Machine-learning estimates, not calculations

| Compound | Symmetry | System | Functional | Remark | Result |
|---|---|---|---|---|---|
| diamond cubic silicon | - | substitutional Zn atom paired with a vanadium interstitial | estimated DFT-HSE06 | - | E$_{bind}$ (isolated defects minus complex) for E$_{F}$ at midgap 1.96 eV |
| sphalerite (zinc sulfide) | - | Ag–F defect pair (Ag$_{Zn}$–F$_{i}$) | ML-predicted DFT-HSE06 | - | E$_{bind}$ (isolated defects minus complex) for E$_{F}$ at the CBM -0.26 eV |
| zincite (zinc oxide) | - | Mo–Li defect pair (Mo$_{Zn}$–Li$_{i}$) | surrogate DFT-HSE06 | - | E$_{bind}$ (isolated defects minus complex) for E$_{F}$ at midgap -1.03 eV |
| 4H-silicon carbide | - | As–Mg defect pair (AsC–MgSi) | ML-DFT-HSE06 | - | E$_{bind}$ (isolated defects minus complex) for As$_{C}^{+}$ + Mg$_{Si}^{0}$ → (As$_{C}$–Mg$_{Si}$)$^{+}$ 0.72 eV |
| m-zirconia | - | W–Na defect pair (W$_{Zr}$–Na$_{i}$) | ML-predicted DFT-HSE06 | shallow levels aren't counted | ε(0/-) − E$_{v}$ 4.99 eV |
| cubic gallium arsenide | - | Sn–Li defect pair (Sn$_{Ga}$–Li$_{i}$) | ML-estimated DFT-HSE06 | - | E$_{bind}$ (isolated defects minus complex) for Sn$_{Ga}^{+}$ + Li$_{i}^{+}$ → (Sn$_{Ga}$–Li$_{i}$)$^{2+}$ -0.32 eV |
| hexagonal lanthanum oxide | - | Hf–Co defect pair (Hf$_{La}$–Co$_{i}$) | estimated DFT-HSE06 | - | E$_{bind}$ (isolated defects minus complex) for Hf$_{La}^{+}$ + Co$_{i}^{3+}$ → (Hf$_{La}$–Co$_{i}$)$^{4+}$ 0.2 eV |
| TiO2 | P42/mnm | Mn migration by the interstitial mechanism, rutile, charge +3 | estimated DFT-r2SCAN | - | migration barrier 1.08 eV |
| beta-silicon nitride | P6$_{3}$/m, hexagonal | Si–Ta defect pair (SiN–TaSi) | estimated DFT-HSE06 | - | E$_{bind}$ (isolated defects minus complex) for E$_{F}$ at the VBM 1.02 eV |
| α-Al2O3 | R-3c | Cl on O's site next to Ge on Al's site | estimated DFT-HSE06 | shallow levels aren't counted | ε(-/2-) − E$_{v}$ 7.34 eV |
| wurtzite AlN | P63mc | B on Al's site next to O on N's site | ML-predicted DFT-HSE06 | - | E$_{bind}$ (isolated defects minus complex) for B$_{Al}^{0}$ + O$_{N}^{+}$ → (B$_{Al}$–O$_{N}$)$^{+}$ 0.73 eV |
| hafnium silicate | I4$_{1}$/amd, tetragonal | Sn–Co defect pair (Sn$_{Hf}$–Co$_{i}$) | ML-DFT-HSE06 | - | E$_{bind}$ (isolated defects minus complex) for neutral defects 1.31 eV |
| cubic scandium oxide | Ia-3, cubic | Zr–H defect pair (Zr$_{Sc}$–H$_{i}$) | ML-DFT-HSE06 | - | E$_{bind}$ (isolated defects minus complex) for E$_{F}$ at the CBM 0 eV |
| cubic BAs | F-43m | Ca on B's site next to Na on B's site | surrogate DFT-HSE06 | - | E$_{bind}$ (isolated defects minus complex) for Ca$_{B}^{-}$ + Na$_{B}^{2-}$ → (Ca$_{B}$–Na$_{B}$)$^{3-}$ -0.48 eV |
| rhombohedral LaAlO3 | R-3c | F on O's site next to Na on La's site | ML-predicted DFT-HSE06 | shallow levels aren't counted | ε(2+/+) − E$_{v}$ 0 eV |
| zinc-blende ZnSe | F-43m, cubic | F–vacancy defect pair (FSe–VZn) | ML-DFT-HSE06 | - | E$_{bind}$ (isolated defects minus complex) for E$_{F}$ at the CBM 1.25 eV |
| quartz (silica) | P3$_{2}$21, trigonal | vacancy–Fe defect pair (V$_{O}$–Fe$_{i}$) | ML-predicted DFT-HSE06 | - | E$_{bind}$ (isolated defects minus complex) for V$_{O}^{2+}$ + Fe$_{i}^{2+}$ → (V$_{O}$–Fe$_{i}$)$^{4+}$ -2.51 eV |
| monoclinic hafnium oxide | P2$_{1}$/c, monoclinic | Li–Ni defect pair (Li$_{i}$–Ni$_{i}$) | surrogate DFT-HSE06 | - | E$_{bind}$ (isolated defects minus complex) for Li$_{i}^{+}$ + Ni$_{i}^{-}$ → (Li$_{i}$–Ni$_{i}$)$^{0}$ 0.55 eV |
| HZO | Pc, monoclinic | Ag–Mg defect pair (AgZr–MgHf), ordered alloy phase | estimated DFT-HSE06 | - | E$_{bind}$ (isolated defects minus complex) for Ag$_{Zr}^{3-}$ + Mg$_{Hf}^{2-}$ → (Ag$_{Zr}$–Mg$_{Hf}$)$^{5-}$ -0.66 eV |
| diamond (carbon) | - | Y–Cr defect pair (Y$_{C}$–Cr$_{i}$) | ML-predicted DFT-HSE06 | - | E$_{bind}$ (isolated defects minus complex) for E$_{F}$ at the VBM 1.39 eV |
| β-Ga2O3 | C2/m | N on O's site next to Te on O's site | ML-predicted DFT-HSE06 | - | E$_{bind}$ (isolated defects minus complex) for Fermi level at the host's own trapped hole's level -2.01 eV |
| alpha-germanium | - | C–O defect pair (C$_{i}$–O$_{i}$) | estimated DFT-HSE06 | - | E$_{bind}$ (isolated defects minus complex) for C$_{i}^{0}$ + O$_{i}^{0}$ → (C$_{i}$–O$_{i}$)$^{0}$ 1.26 eV |
| B1 magnesium oxide | - | C–Cd defect pair (CO–CdMg) | ML-DFT-HSE06 | - | E$_{bind}$ (isolated defects minus complex) for E$_{F}$ at midgap 0.56 eV |
| sinoite (disilicon dinitride oxide) | - | Re–Na defect pair (Re$_{Si}$–Na$_{i}$) | surrogate DFT-HSE06 | - | E$_{bind}$ (isolated defects minus complex) for Re$_{Si}^{-}$ + Na$_{i}^{-}$ → (Re$_{Si}$–Na$_{i}$)$^{2-}$ 1.51 eV |
| zinc-blende ZnTe | - | vacancy-mediated Cu diffusion on the Zn sublattice, charge state -3 | ML-predicted DFT-HSE06 | - | migration barrier 1.39 eV |
| zinc-blende gallium antimonide | F-43m, cubic | Hf–vacancy defect pair (HfGa–VSb) | ML-estimated DFT-HSE06 | shallow levels aren't counted | ε(2+/0) − E$_{v}$ 0.11 eV |
| fluorite calcium fluoride | - | S–Sn defect pair (SF–SnCa) | ML-estimated DFT-HSE06 | - | E$_{bind}$ (isolated defects minus complex) for E$_{F}$ at midgap 3.1 eV |
| TiC | Fm-3m | F migration by the interstitial mechanism, rock-salt | ML-estimated DFT-r2SCAN | - | migration barrier 2.89 eV |
| alpha-quartz GeO2 | P3121 | In on Ge's site next to interstitial Ge | ML-DFT-HSE06 | shallow levels aren't counted | ε(2+/+) − E$_{v}$ 0.12 eV |
| ordered crystalline IGZO | - | migration of the Pt interstitial, charge state 0 | ML-DFT-r2SCAN | - | migration barrier 1.24 eV |
| bixbyite indium oxide | - | Cl–C defect pair (Cl$_{O}$–C$_{i}$) | surrogate DFT-HSE06 | - | E$_{bind}$ (isolated defects minus complex) for E$_{F}$ at the CBM -0.04 eV |
| α-tin monoxide | P4/nmm, tetragonal | Si–Te defect pair (SiSn–TeO) | estimated DFT-HSE06 | shallow levels aren't counted | E$_{c}$ − ε(+/0) 0.46 eV |